Estimated by a model fitted to DFT

{"compound": "NbSe2(0001) [P63/mmc]/TiTe2(0001) [P-3m1] interface", "method": "ML-estimated r2SCAN+rVV10", "separation work [J/m2]": 0.34}
{"compound": "Ag(100) [Fm-3m]/Ru4Si3(001) [Pnma] interface", "method": "ML-estimated r2SCAN+rVV10", "separation work [J/m2]": 2.35}
{"compound": "P6/mmm LaGa2(0001) on F-43m CuCl(110)", "method": "ML-estimated r2SCAN+rVV10", "remark": "this method failed a lab check: work of separation", "separation work [J/m2]": 2.13}
{"compound": "AlO2H(100) [Pnma]/BaZrO3(110) [Pm-3m] interface", "method": "ML-estimated r2SCAN+rVV10", "separation work [J/m2]": 1.31}
{"compound": "PtAl(111) [P213]/ZnS(111)A [F-43m] interface", "method": "ML-estimated r2SCAN+rVV10", "remark": "this method failed a lab check: work of separation", "separation work [J/m2]": 1.45}
{"compound": "KI(100) [Fm-3m]/SrMoO4(001) [I41/a] interface", "method": "ML-estimated r2SCAN+rVV10", "separation work [J/m2]": 0.26}
{"compound": "CeO2(110) [Fm-3m]/BaB2Se6(001) [Cmce] interface", "method": "ML-estimated r2SCAN+rVV10", "separation work [J/m2]": 0.4}
{"compound": "BaAu2P4(001) [Fddd]/AgGaS2(110) [I-42d] interface", "method": "ML-estimated r2SCAN+rVV10", "separation work [J/m2]": 0.89}
{"compound": "Pt(111) [Fm-3m]/YGa2(11-20) [P6/mmm] interface", "method": "ML-estimated r2SCAN+rVV10", "separation work [J/m2]": 4.19}
{"compound": "Mo2N(001) [I41/amd]/RuAs2(101) [Pnnm] interface", "method": "ML-estimated r2SCAN+rVV10", "remark": "this method failed a lab check: work of separation", "separation work [J/m2]": 2.96}
{"compound": "NbRh3(110) [Pm-3m]/AlAs(100) [F-43m] interface", "method": "ML-estimated r2SCAN+rVV10", "remark": "this method failed a lab check: work of separation", "separation work [J/m2]": 3.51}
{"compound": "Cu(111) [Fm-3m]/Al(100) [Fm-3m] interface", "method": "ML-estimated r2SCAN+rVV10", "separation work [J/m2]": 3.04}
{"compound": "Cmmm Ta5B6(010) on R-3m CuInO2(01-12)", "method": "ML-estimated r2SCAN+rVV10", "remark": "this method failed a lab check: work of separation", "separation work [J/m2]": 2.45}
{"compound": "Mo3Ga(111) [Pm-3n]/Rb2PtCl6(111) [Fm-3m] interface", "method": "ML-estimated r2SCAN+rVV10", "remark": "this method failed a lab check: work of separation", "separation work [J/m2]": 1.7}
{"compound": "Pm-3m SmRh(100) on Pm-3m LaPd3(110)", "method": "ML-estimated r2SCAN+rVV10", "separation work [J/m2]": 3.51}
{"compound": "CoSi(100) [P213]/SrHg(110) [Pm-3m] interface", "method": "ML-estimated r2SCAN+rVV10", "separation work [J/m2]": 2.02}
{"compound": "P4/nmm TaMoN(001) on P63/mmc LiO(10-12)", "method": "ML-estimated r2SCAN+rVV10", "remark": "this method failed a lab check: work of separation", "separation work [J/m2]": 4.5}
{"compound": "TiTe2(0001) [P-3m1]/AlAsO4(0001) [P3121] interface", "method": "ML-estimated r2SCAN+rVV10", "remark": "this method failed a lab check: work of separation", "separation work [J/m2]": 0.26}
{"compound": "Zr2InN(0001) [P63/mmc]/RuTe2(111) [Pa-3] interface", "method": "ML-estimated r2SCAN+rVV10", "remark": "this method failed a lab check: work of separation", "separation work [J/m2]": 3.43}
{"compound": "Pm-3m ErMg(111) on P4/mbm Nb3Si2(100)", "method": "ML-estimated r2SCAN+rVV10", "separation work [J/m2]": 3.12}
{"compound": "Sr2TiO4(001) [I4/mmm]/Bi2In4S9(001) [P21/m] interface", "method": "ML-estimated r2SCAN+rVV10", "separation work [J/m2]": 0.85}
{"compound": "Os(0001) on a zircon-structured YVO4(100) substrate", "method": "ML-estimated r2SCAN+rVV10", "remark": "this method failed a lab check: a work of adhesion's change between two substrates", "ideal work of separation (W_sep) [J/m2]": 1.11}
{"compound": "Pm-3m BaSnO3(100) on R-3 NaBiO3(0001)", "method": "ML-estimated r2SCAN+rVV10", "separation work [J/m2]": 0.73}
{"compound": "TiSe2(0001) [P-3m1]/Li2CeP2(0001) [P-3m1] interface", "method": "ML-estimated r2SCAN+rVV10", "remark": "this method failed a lab check: work of separation", "separation work [J/m2]": 0.54}
{"compound": "Fm-3m Pt(110) on Pnma SrZrO3(010)", "method": "ML-estimated r2SCAN+rVV10", "remark": "this method failed a lab check: work of separation", "separation work [J/m2]": 2.11}
{"compound": "Pbca HfO2(010) on R-3c InBO3(10-11)", "method": "ML-estimated r2SCAN+rVV10", "separation work [J/m2]": 2.13}
{"compound": "SrS2(001) [I4/mcm]/CdZnTe2(112) [P-4m2] [zincblende (110)] interface", "method": "ML-estimated r2SCAN+rVV10", "separation work [J/m2]": 0.6}
{"compound": "Fm-3m Th(111) on P4/mmm TiAlN2(001) [rock salt (100)]", "method": "ML-estimated r2SCAN+rVV10", "separation work [J/m2]": 2.11}
{"compound": "P-6m2 NbN(10-12) on R-3c InF3(01-12)", "method": "ML-estimated r2SCAN+rVV10", "remark": "this method failed a lab check: work of separation", "separation work [J/m2]": 2.67}
{"compound": "CoB(210) [Pnma]/MnPt(001) [P4/mmm] interface", "method": "ML-estimated r2SCAN+rVV10", "separation work [J/m2]": 4.16}
{"compound": "Zr2Ni(110) [I4/mcm]/Cr2AlC(0001) [P63/mmc] interface", "method": "ML-estimated r2SCAN+rVV10", "separation work [J/m2]": 4.33}
{"compound": "W(111) [Pm-3n]/V3Sb(111) [Pm-3n] interface", "method": "ML-estimated r2SCAN+rVV10", "separation work [J/m2]": 6.23}